Estimated by a model fitted to DFT

compound & theory & remark & work of separation [J m⁻²] \\
\hline
Ta$_{3}$I$_{7}$(001) with a Hf$_{3}$Si$_{2}$(100) overlayer & surrogate r²SCAN+rVV10 & this method failed a lab check: work of separation & 0.98 \\
Fm-3m VN(100) on Fm-3m RbI(110) & surrogate r²SCAN+rVV10 & this method failed a lab check: work of separation & 0.33 \\